Surrogate-model predictions

Within ML-HSE, Ge on La's site next to interstitial Be in hexagonal La2O3 in P-3m1 (remark: shallow levels aren't counted) is found to have an E(+3/+1) - E_VBM of 3.11 eV.
The Beᵢ-Coᵢ associate in zircon (ZrSiO₄) was studied in estimated HSE, where its Eb (positive if bound) for (Beᵢ–Coᵢ)⁺³ formed from Beᵢ⁺² + Coᵢ⁺¹ equals -0.51 eV.
Within ML-predicted HSE, the Be(Sn)-S(O) associate in rutile tin dioxide (remark: shallow levels aren't counted) is found to have an E_CBM - E(+2/0) of 1.02 eV.
The F(O)-P(In) associate in IGZO in P2/m (ordered alloy) was studied in estimated HSE, where its Eb (positive if bound) for (F(O)–P(In))⁺³ formed from F(O)⁺¹ + P(In)⁺² equals -0.24 eV.
Within estimated r²SCAN, I migration by the interstitial mechanism in InGaAs2 in P-4m2 (ordered zinc-blende, charge +3) is found to have a migration barrier of 1.26 eV.
C on O's site next to Zr on Sc's site in cubic Sc2O3 in Ia-3 was studied in ML-predicted HSE, where its Eb (positive if bound) for (C(O)–Zr(Sc))⁺⁵ formed from C(O)⁺⁴ + Zr(Sc)⁺¹ equals -1 eV.
Within surrogate HSE, the Ca(Hf)-Zn(Hf) associate in ordered Hf₀.₅Zr₀.₅O₂ in Pc (ordered alloy) is found to have an Eb (positive if bound) for (Ca(Hf)–Zn(Hf))⁻¹ formed from Ca(Hf)⁰ + Zn(Hf)⁻¹ of 1.1 eV.
The Clᵢ-Oᵢ associate in rutile titanium dioxide in P4₂/mnm was studied in ML-estimated HSE, where its Eb (positive if bound) for (Clᵢ–Oᵢ)⁻² formed from Clᵢ⁰ + Oᵢ⁻² equals 0.32 eV.
Interstitial Co next to interstitial vanadium (V, which isn't a vacancy) in diamond cubic Si in Fd-3m was studied in ML-estimated HSE, where its Eb (positive if bound) for (Coᵢ–vanadiumᵢ)⁺¹ formed from Coᵢ⁺¹ + vanadiumᵢ⁰ equals 0.59 eV.
The Nb(C)-Va(C) associate in carbon in Fd-3m was studied in ML-HSE (remark: shallow levels aren't counted), where its acceptor ionization energy (0/−1) equals 2.55 eV.
Within estimated HSE, the Bi(Si)-S(C) associate in 4H-silicon carbide is found to have an Eb (positive if bound) for neutral defects of 1.78 eV.
The Mnᵢ-Naᵢ associate in monoclinic hafnium oxide was studied in ML-estimated HSE (remark: shallow levels aren't counted), where its E(+5/+4) - E_VBM equals 1.26 eV.
Within ML-estimated HSE, the La(Be)-Lu(Be) associate in bromellite (beryllium oxide) (remark: shallow levels aren't counted) is found to have an E(−1/−2) - E_VBM of 8.63 eV.
Within estimated HSE, Pᵢ diffusion in bulk 2H-tungsten disulfide (triply positive) is found to have a migration barrier of 1.34 eV.
Within estimated HSE, Br on Ge's site next to C on Si's site in zinc-blende SiGe in F-43m (an ordered alloy) is found to have an Eb (positive if bound) for (Br(Ge)–C(Si))⁰ formed from Br(Ge)⁰ + C(Si)⁰ of 0.84 eV.
Si on Ga's site next to interstitial Li in zinc-blende GaAs in F-43m was studied in estimated HSE, where its Eb (positive if bound) for EF = Ev + Eg/2 equals -0.38 eV.
The Mg(Mo)-Feᵢ associate in 2H-molybdenum disulfide was studied in ML-estimated HSE, where its Eb (positive if bound) for neutral defects equals 3.04 eV.
As on In's site next to interstitial Cl in zinc-blende InP in F-43m was studied in surrogate HSE, where its Eb (positive if bound) for (As(In)–Clᵢ)⁺³ formed from As(In)⁺² + Clᵢ⁺¹ equals -0.29 eV.
Va(N)-mediated Se(N) diffusion in WC-type tantalum nitride was studied in ML-r²SCAN, where its migration barrier equals 5.32 eV.
Within surrogate HSE, the As(N)-Sc(Al) associate in wurtzite aluminum nitride is found to have an Eb (positive if bound) for (As(N)–Sc(Al))⁺³ formed from As(N)⁺³ + Sc(Al)⁰ of 0.58 eV.
The Hf(In)-S(O) associate in bixbyite indium oxide in Ia-3 was studied in surrogate HSE, where its Eb (positive if bound) for neutral defects equals -0.27 eV.
The C(O)-Ga(Ce) associate in fluorite ceria was studied in estimated HSE (remark: shallow levels aren't counted), where its E_CBM - E(+3/+1) equals 1.06 eV.
Within ML-estimated HSE, the Ge(Al)-Nb(Al) associate in alpha-alumina in R-3c is found to have an Eb (positive if bound) for (Ge(Al)–Nb(Al))⁺² formed from Ge(Al)⁺¹ + Nb(Al)⁺¹ of -0.32 eV.
Within surrogate HSE, the Coᵢ-Cuᵢ associate in periclase (magnesium oxide) (remark: shallow levels aren't counted) is found to have an E(+4/+3) - E_VBM of 1.79 eV.
Within ML-HSE, interstitial Cl next to interstitial vanadium (V, which isn't a vacancy) in h-BN in P63/mmc is found to have an Eb (positive if bound) for (Clᵢ–vanadiumᵢ)⁰ formed from Clᵢ⁻¹ + vanadiumᵢ⁺¹ of 2.34 eV.
Within ML-predicted r²SCAN, Se migration by the interstitial mechanism in ZnTe in F-43m (zinc-blende, charge 0) is found to have a migration barrier of 0.67 eV.
Within surrogate HSE, As on N's site next to N on O's site in Si2N2O in Cmc21 is found to have an Eb (positive if bound) for neutral defects of 0.45 eV.
The Ta(Ga)-Te(Sb) associate in zinc blende gallium antimonide in F-43m was studied in ML-predicted HSE, where its Eb (positive if bound) for neutral defects equals 0.2 eV.
Within ML-HSE, the Zn(Si)-Hᵢ associate in alpha-quartz silica in P3₂21 is found to have an Eb (positive if bound) for (Zn(Si)–Hᵢ)⁻¹ formed from Zn(Si)⁻² + Hᵢ⁺¹ of 3.46 eV.
Within ML-HSE, the Coᵢ-Znᵢ associate in wurtzite zinc oxide is found to have an Eb (positive if bound) for EF = Ev + Eg/2 of -0.82 eV.
Within ML-predicted HSE, the Y(Cu)-Niᵢ associate in cuprous oxide in Pn-3m is found to have an Eb (positive if bound) for (Y(Cu)–Niᵢ)⁰ formed from Y(Cu)⁰ + Niᵢ⁰ of 0.28 eV.
Within ML-estimated HSE, the Ba(Zr)-I(O) associate in monoclinic zirconia in P2₁/c (remark: shallow levels aren't counted) is found to have an E(+3/+1) - E_VBM of 0.91 eV.